According to ML-r²SCAN, a single Al ↔ Cd site swap in CdAlSbS in R3m, #160 (charge: 0) has an energy to exchange two nearby atoms of 0.90 eV.